## triclinic GdIrIn (P1̄)
ML-r²SCAN results
imaginary part of the dielectric constant at a wavelength of 633 nm: 18